Estimated by a model fitted to DFT

Q: What does ML-predicted HSE06 give for B on Ga's site next to Hf on Ga's site in beta-Ga2O3 (space group C2/m)?
A: The binding energy (positive if they attract) (between neutral defects) is 0.19 eV.

Q: What does ML-estimated HSE06 give for P on Hf's site next to Y on Hf's site in monoclinic HfO2 (space group P21/c)?
A: The binding energy (positive if they attract) (P_Hf(-3) + Y_Hf(-1) → P_Hf–Y_Hf(-4)) is -0.35 eV.

Q: What does estimated HSE06 give for a nitrogen-for-oxygen substitution paired with interstitial vanadium in θ-aluminium oxide?
A: The binding energy (positive if they attract) (between neutral defects) is 3.79 eV.

Q: What does ML-estimated HSE06 give for Li on Ti's site next to interstitial F in tetragonal SrTiO3 (space group I4/mcm)?
A: The binding energy (positive if they attract) (between neutral defects) is 0.45 eV.